ML-r²SCAN+rVV10 predicts that hexagonal C (0001) grown on hexagonal LaBr3 (10-11) (remark: this method failed a lab check) has a work of separation of 0.17 J/m². ML-r²SCAN+rVV10 predicts that cubic Mg2Ge (111) grown on cubic LaMg2 (110) (remark: this method failed a lab check) has a work of separation of 1.40 J/m². ML-r²SCAN+rVV10 gives cubic AuZn (100) grown on orthorhombic GeS (001) (remark: this method failed a lab check) a work of separation of 1.03 J/m². ML-r²SCAN+rVV10 predicts that trigonal HfS2 (0001) grown on cubic FeSi (110) (remark: this method failed a lab check) has a work of separation of 0.67 J/m². ML-r²SCAN+rVV10 gives cubic CdS (110) grown on tetragonal LaCuOSe (101), coincidence cell 2 (remark: this method failed a lab check) a work of separation of 0.70 J/m². ML-r²SCAN+rVV10 gives hexagonal AlN (10-10) grown on trigonal SrGeTeO6 (0001) (remark: this method failed a lab check) a work of separation of 1.11 J/m². ML-r²SCAN+rVV10 gives I4/mmm OsAl2(110) on Pm-3m BaSnO3(100) (remark: this method failed a lab check) a work of separation of 2.45 J/m². ML-r²SCAN+rVV10 predicts that P-3m1 CaMg2Sb2(0001) on F-43m ZnTe(110) (remark: this method failed a lab check) has a work of separation of 0.49 J/m². ML-r²SCAN+rVV10 gives cubic Ca3BiN (110) grown on B1 MgO (100) (remark: this method failed a lab check) a work of separation of 0.49 J/m². ML-r²SCAN+rVV10 predicts that orthorhombic Al2TiO5 (010) grown on cubic KZnF3 (110) (remark: this method failed a lab check) has a work of separation of 1.26 J/m². ML-r²SCAN+rVV10 predicts that cubic ZrO2 (110) grown on hexagonal YB2 (10-10) (remark: this method failed a lab check) has a work of separation of 2.63 J/m². ML-r²SCAN+rVV10 gives cubic TiC (100) grown on orthorhombic NiSi (001) (remark: this method failed a lab check) a work of separation of 2.51 J/m².